Properties predicted by machine learning:

We ran ML-r²SCAN+U on NiGeS₂ (space group C2/m, no. 12) and found that its spin polarisation of current is 20 %.

When Gd₃Tl (space group Pm3̄m, no. 221) is calculated with ML-r²SCAN, the spin polarisation of current is 41 %.

When CoPd5Ge (space group P4/mmm) is calculated with ML-r²SCAN, the spin polarisation of current is 36 %.

We ran ML-r²SCAN on Tl3As6Ru8Rh4 (space group I4/mmm) and found that its spin polarisation of current is 12 %.

When Zr₂Co₃Zn (space group R3̄m, no. 166) is calculated with ML-r²SCAN, the spin polarisation of current is 33 %.

We ran ML-r²SCAN on ScHf₃Ru₄ (space group Pmmm, no. 47) and found that its spin polarisation of current is 1 %.

When CuFe₄P₈ (space group I4/mmm, no. 139) is calculated with ML-r²SCAN, the spin polarisation of current is 2 %.

We ran ML-r²SCAN on SrCaMgNbNi₂₀ (space group Cmm2, no. 35) and found that its spin polarisation of current is 39 %.

We ran ML-r²SCAN on SrCaMoTe4 (space group P42/mmc) and found that its spin polarisation of current is 5 %.

When NdAu₂Ni₉ (space group P3̄m1, no. 164) is calculated with ML-r²SCAN (remark: 4f moments left out), the spin polarisation of current is 41 %.

We ran ML-r²SCAN on Ca₃Mg₁₆U (space group P3̄1m, no. 162) and found that its spin polarisation of current is -8 %.

When Na₅Co₃ (space group Aea2, no. 41) is calculated with ML-r²SCAN, the spin polarisation of current is 36 %.

When CoPt2S4 (space group Imma) is calculated with ML-r²SCAN, the spin polarisation of current is 16 %.

When AgMnMoRu (space group F4̄3m, no. 216) is calculated with ML-r²SCAN, the spin polarisation of current is -2 %.

We ran ML-r²SCAN on TiIr2Au6O9 (space group Amm2) and found that its spin polarisation of current is -15 %.

When Sm₄IrMn (space group P2₁/m, no. 11) is calculated with ML-r²SCAN (remark: 4f moments left out), the spin polarisation of current is 5 %.